glassy Zr₀.₅₂Y₀.₄₈O₀.₈₄₄N₀.₆₁₁; ML-r2SCAN with HSE06's shift (remark: a learned potential made the glass; this method failed a lab check); predicted Tauc optical gap: 3.22 eV
glassy Si₀.₆₄Y₀.₂₇W₀.₀₉O₀.₉₁₇N₀.₆₉₂; ML-r2SCAN with HSE06's shift (remark: a learned potential made the glass; this method failed a lab check); predicted Tauc optical gap: 3.96 eV
glassy Ga₀.₄₉B₀.₃₆Al₀.₁₅O₀.₃₇₁N₀.₇₅₃; ML-r2SCAN with HSE06's shift (remark: a learned potential made the glass; this method failed a lab check); predicted Tauc optical gap: 3.56 eV
glassy Si₀.₆₅Y₀.₂₉B₀.₀₆O₁.₄₁₉N₀.₂₇; ML-r2SCAN with HSE06's shift (remark: a learned potential made the glass; this method failed a lab check); predicted Tauc optical gap: 5.44 eV